Machine-learning estimates (not simulated directly):

1. W(110) on top of TiSi(210): ML-r²SCAN+rVV10 (remark: this method failed a lab check) work of separation 4.38 J/m²
2. Au(111) on top of Li$_2$O(110): ML-r²SCAN+rVV10 (remark: this method failed a lab check) work of separation 0.93 J/m²